# Machine-learning estimates for materials that may not exist

Within ML-r2SCAN meta-GGA, PbTh2GeO8 (space group I-42m) is found to have a bulk modulus B<sub>0</sub> of 163 GPa. Within ML-r2SCAN meta-GGA, Be2Al2Zn3Ni5Pd (space group P-6m2) is found to have a predicted E<sub>gap</sub> of 0.00 eV. Within ML-r2SCAN+rVV10, Fr2InCl3F2 (space group P4/mmm) is found to have a ΔH<sub>f</sub> of -2.37 eV per atom. HfFeCu<sub>2</sub> (space group P2<sub>1</sub>) was studied in ML-r2SCAN meta-GGA, where its ΔH<sub>f</sub> equals -0.06 eV per atom. Within ML-r2SCAN on a learned potential's paths, hafnium vacancy (V<sub>Hf</sub>) diffusion in Hf<sub>3</sub>Ni (space group P6<sub>3</sub>/mmc) (path: the easiest) is found to have an E<sub>m</sub> of 0.84 eV. the interface between Ta<sub>2</sub>AlC and BeTe(001) was studied in ML-r2SCAN with HSE06 band edges (remark: this method failed a lab check), where its electron Schottky barrier equals 1.73 eV. Within ML-r2SCAN+U, Sr2HfMoO6 (space group P21/c) is found to have a bulk modulus B<sub>0</sub> of 172 GPa. NaTlF<sub>4</sub> (space group P4/mmm) was studied in ML-r2SCAN and r2SCAN+rVV10, where its ε<sub>∞</sub> equals 2.60. Within an ML model of a dielectric-dependent hybrid + spin-orbit coupling, the junction between LaScO<sub>3</sub> and LaAl<sub>0.25</sub>Sc<sub>0.75</sub>O<sub>3</sub>, pseudomorphic on Ba<sub>0.5</sub>Pb<sub>0.5</sub>Hf<sub>0.75</sub>Ti<sub>0.25</sub>O<sub>3</sub>(001) (remark: this method failed a lab check) is found to have a conduction band discontinuity ΔE<sub>c</sub> (positive if higher in LaAl<sub>0.25</sub>Sc<sub>0.75</sub>O<sub>3</sub>) of 0.06 eV. Within ML-r2SCAN meta-GGA, copper(II) metaborate (space group P42/mbc) is found to have a direction-averaged coefficient of linear thermal expansion (CLTE) at 300 K of 4.7 ppm/°C. (SiO<sub>2</sub>)<sub>0.615</sub>(MgO)<sub>0.286</sub>(La<sub>2</sub>O<sub>3</sub>)<sub>0.06</sub>(K<sub>2</sub>O)<sub>0.038</sub> glass was studied in ML-r2SCAN+rVV10 (remark: a learned potential made the glass), where its mass per unit volume equals 3.09 g/cc. Fm-3m CaO(100) on P-3m1 La2O3(0001), fit 3 was studied in ML-r2SCAN+rVV10 with HSE06 band edges, where its valence band discontinuity ΔE<sub>v</sub> (positive if higher in CaO) equals 0.37 eV.